## tetragonal Ba2Ni3RuAl4 in P-4m2
ML-r²SCAN results
elastic constant C12: 34 GPa

## rhombohedral Ti3CrS8 in R-3m
ML-r2SCAN+rVV10 results
elastic constant C12: 36 GPa

## ScSiO in P4/nmm
ML-r²SCAN results
elastic constant C12: 104 GPa

## tetragonal Pd4Ag5 in I4/mmm
ML-r²SCAN results
elastic constant C12: 77 GPa